crystal; symmetry; functional; Debye temperature of the mean phonon frequency [K]
SrYAgSe2S; Cmcm; ML-DFT-r2SCAN; 255
yttrium zinc indium sulfide (YZnInS₃); P4₂/n; ML-r2SCAN+rVV10; 325
InLi₂BSe₄; I-4; ML-DFT-r2SCAN; 453
barium strontium tin oxide (BaSr₁₀Sn₇O₁₅); C2/m; ML-DFT-r2SCAN; 432
Ti-Ni-Pb compound Ti₃Ni₂Pb₄; C2/m; ML-DFT-r2SCAN; 249
neodymium beryllium manganese oxide (Nd₂BeMnO₆); P2₁/c; ML-r2SCAN+U; 744
niobium cobalt aluminum phosphide (Nb₂Co₂AlP); I-42d; ML-DFT-r2SCAN; 489
SiGeTe3; P-31m; ML-r2SCAN+rVV10; 274
barium niobium sulfide (BaNb₇S₉); P4/mmm; ML-DFT-r2SCAN; 435
Ba₃B₂Te₆; C2/m; ML-r2SCAN+rVV10; 301
SrCa3CdBr9Cl; P-1; ML-r2SCAN+rVV10; 221
thallium zinc protactinium oxide (TlZnPa₂O₄); P-6m2; ML-DFT-r2SCAN; 444